According to ML-r2SCAN+rVV10, bilayer CaAuSe3 (remark: this method failed a lab check) has a work of separation of 0.35 J/m².
At the ML-r2SCAN+rVV10 level, Zr4WO11 in P21/m shows a formation energy of -3.4 eV per atom.
According to ML-r²SCAN, a neutral vacancy on the O sublattice (VO) in iron cobalt palladium oxide (Fe3Co3Pd6O22) in Pn-3 (O-rich conditions) has a formation energy of 1.4 eV.
At the ML-r2SCAN+rVV10 level, scandium gallium zirconium sulfide (ScGaZrS5) in P63mc shows a predicted band gap of 1.1 eV.
At the ML-r2SCAN+rVV10 level, Rh(111)/WSi2(001) (remark: this method failed a lab check) shows a work of separation of 5.1 J/m².
At the ML-r²SCAN level, tantalum vanadium phosphide (Ta2V12P7) in P-6 shows a plasma frequency of 1.6 eV.
At the ML-r²SCAN level, amorphous Cu86Hf14 oxide (remark: a learned potential made the glass) shows a static dielectric constant of 15.
According to ML-r2SCAN+rVV10 with HSE06 band edges, monolayer Sb2Te3 on Ru(10-11) (remark: this method failed a lab check) has an electron barrier of -0.2 eV.
At the ML-HSE06 level, the (001) surface plane of magnesium mercury oxide (Mg3HgO4) in Pmmm (from the bulk band edges) shows an ionization energy of 5.3 eV.
According to ML-r2SCAN+rVV10, MgK2Br3Cl in I4/mmm has an electron effective mass of 0.4 electron masses.
At the ML-r2SCAN+U level, a neutral O vacancy in C12H15NOS in P-1 (O-rich) shows a formation energy of 2.8 eV.
According to an ML model of a dielectric-dependent hybrid+SOC, the β-Ga2O3/β-(Al0.625Ga0.375)2O3 heterojunction on β-Al0.5In0.5GaO3(001) (remark: this method failed a lab check) has a hole barrier from the first layer into the second of 0.2 eV.
According to ML-r2SCAN on a learned potential's paths, vacancy-mediated O self-diffusion in potassium actinium palladium oxide (KAcPdO3) in C2/m (ion charge: -2, path: the easiest) has a migration barrier of 0.9 eV.
According to ML-r2SCAN+rVV10, melt-quenched amorphous TaAlYBaOx (Ta:Al:Y:Ba = 40:36:16:8) (remark: a learned potential made the glass) has a Young's modulus of 102 GPa.
At the ML-r2SCAN, with HSE06's ε∞ level, lanthanum scandium oxide (La3ScO6) in Cmc21 shows a static dielectric constant of 18.
At the ML-r2SCAN+U level, ZnFeKO4 in C2/m shows a formation energy of -1.4 eV per atom.